These calculated values have been blurred a little, so none is exact.

Note on cubic YNiBi(110) with a hexagonal AuSn(10-11) overlayer (remark: this method failed a lab check: work of separation): work of interfacial separation with approximate r²SCAN+rVV10 is about 1.15 J/m2.
This section concerns vacancy-mediated vanadium diffusion on the Ru sublattice in ruthenium, whose vacancy formation energy (VFE) in approximate r2SCAN is about 2.98 eV.
In the case of Hf on Ge's site next to Hf on Ge's site in α-quartz GeO2 (P3121), the binding energy of the complex for neutral defects (positive means attraction) from approximate HSE06 is about -0.51 eV.
Checked the approximate HSE06 E_CBM - E(2+/0) for Hf on Al's site next to Si on Al's site in alpha-Al2O3 (R-3c) and got about 2.58 eV.
If approximate r²SCAN+rVV10 with HSE06 band edges is used for Fddd TiGe2(111) on P-4m2 HgCdTe2(100) [zincblende (110)] (remark: this method failed a lab check: a barrier's change between two metals on one substrate), the resulting Schottky barrier height for holes is 0.79 eV.
System: a substitutional S impurity at the O site adjacent to a Hf vacancy in monoclinic hafnium oxide (remark: S_O–v_Hf can rearrange into a lower defect); functional: approximate HSE06; metastable E(2+/+) - E_VBM: about 4.3 eV.
